# A fitted model's guesses for possibly hypothetical materials (not simulated directly)

formula & symmetry & system & functional & work function [eV] \\
\hline
Nb9Re4As & P63/mmc & (21-30) surface & ML-r²SCAN & 3.86 \\